ML estimates for known or invented materials

* interface between CuZn (110) and OsB₂ (210) (ruthenium diboride structure): ML-r2SCAN+rVV10 (remark: this method failed a lab check) work of adhesion (at most twice the metal's surface energy) 2.9 J/m²